Estimates from a network trained on simulations for real and hypothetical materials (not first-principles results):

1. VSb2Ga7 [P21]: ML-r2SCAN+U d(log moment)/d(log volume) 2.47
2. Mn6ZnGe [P-6m2]: ML-DFT-r2SCAN d(log moment)/d(log volume) 0.84
3. Sr4Ru3O10 [I4/mmm]: ML-DFT-r2SCAN d(log moment)/d(log volume) 0.33
4. ScInV [P4/nmm]: ML-DFT-r2SCAN d(log moment)/d(log volume) 1.96
5. Ti2Cr3Os [R-3m]: ML-DFT-r2SCAN d(log moment)/d(log volume) 9.77
6. MnZn3Ga4Cu6Pd2 [Fm-3m]: ML-DFT-r2SCAN d(log moment)/d(log volume) 0.47
7. MnPd7Ge2 [I4/mmm]: ML-DFT-r2SCAN d(log moment)/d(log volume) 0.23
8. Ho2Mo4Ir2SO22 [C2/m]: ML-r2SCAN+rVV10 (remark: 4f moments left out) d(log moment)/d(log volume) 0.16
9. CoMnS2 [Cmce]: ML-r2SCAN+rVV10 d(log moment)/d(log volume) 0.36
10. Al5Ni2Sb [I4/mcm]: ML-DFT-r2SCAN d(log moment)/d(log volume) 2.54
11. Sb2Cr3AsS8 [R-3m]: ML-DFT-r2SCAN d(log moment)/d(log volume) 0.40
12. Sr3Mn2Br8 [R-3m]: ML-r2SCAN+U d(log moment)/d(log volume) 0.01
13. Sc2FeAgBe [P4/mmm]: ML-DFT-r2SCAN d(log moment)/d(log volume) 1.58
14. MnSnO3 (manganese metastannate) [R-3]: ML-r2SCAN+U d(log moment)/d(log volume) 0.08
15. V4Ir5Cd [P4/mmm]: ML-DFT-r2SCAN d(log moment)/d(log volume) 4.26
16. La2CoCuAg [P2_1/m]: ML-DFT-r2SCAN d(log moment)/d(log volume) 1.25
17. NaSmEu2O4 [R-3m]: ML-DFT-r2SCAN (remark: 4f moments left out) d(log moment)/d(log volume) 0.05
18. Nb3Fe7NiPt [P3m1]: ML-DFT-r2SCAN d(log moment)/d(log volume) 1.34
19. Li4H6FeO6 [P2_12_12_1]: ML-r2SCAN+U+rVV10 d(log moment)/d(log volume) -0.02
20. Y14Nb2V3Fe21 [I4/mmm]: ML-DFT-r2SCAN d(log moment)/d(log volume) 1.01
21. Sc6RuSi2 [P-62m]: ML-DFT-r2SCAN d(log moment)/d(log volume) 0.65
22. Sc2V3Zn12Rh10W2 [R-3m]: ML-DFT-r2SCAN d(log moment)/d(log volume) 2.56
23. TaRh2Ru [P4/mmm]: ML-DFT-r2SCAN d(log moment)/d(log volume) 7.98
24. Sr2CoF6 [Cmce]: ML-r2SCAN+U d(log moment)/d(log volume) 0.01